Estimates for ideal, clean interfaces

We ran ML-r2SCAN+rVV10 on a NiAs-type RhTe(10-10)/cubic AlP(110) junction (remark: this method failed a lab check: work of separation) and found that its work of separation (WoS) is 1.4 J/m^2.
When a tetragonal WSi2(110)/B2 TbMg(111) junction is calculated with ML-r2SCAN+rVV10, the work of separation (WoS) is 2.84 J/m^2.
We ran ML-r2SCAN+rVV10 on P42/mnm MoO2(100) on C2/m Sc2Si2O7(110) (remark: this method failed a lab check: work of separation) and found that its work of separation (WoS) is 0.52 J/m^2.
When an α-Ti3AlC2(0001)/tetragonal TiSb2(112) junction is calculated with ML-r2SCAN+rVV10, the work of separation (WoS) is 3.38 J/m^2.
We ran ML-r2SCAN+rVV10 on Al(001) on MgGa2O4(001) (spinel structure) (remark: this method failed a lab check: a work of adhesion's change between two substrates) and found that its interfacial cleavage energy is 0.68 J/m^2.
When a tetragonal TiSb2(101)/tetragonal Ga2AsP(001) [zincblende (100)] junction is calculated with ML-r2SCAN+rVV10 (remark: this method failed a lab check: work of separation), the work of separation (WoS) is 1.24 J/m^2.
We ran ML-r2SCAN+rVV10 on P6/mmm NbAu2(10-10) on P-3m1 MgO2H2(0001) (remark: this method failed a lab check: work of separation) and found that its work of separation (WoS) is 0.95 J/m^2.
We ran ML-r2SCAN+rVV10 on a hexagonal MgB2(10-10)/trigonal CaZn2P2(0001) junction (remark: this method failed a lab check: work of separation) and found that its work of separation (WoS) is 1.97 J/m^2.